Ge7 O20 Ti3 in No. 65 by ML-r²SCAN => static dielectric constant ε<sub>0</sub> 24